Estimates from a network trained on simulations for real and hypothetical materials (not first-principles results)

K3Mo4N8 [R-3m, no. 166], v_N× center, N-rich growth conditions
functional: ML-DFT-r2SCAN
formation energy E_f: 0.53 eV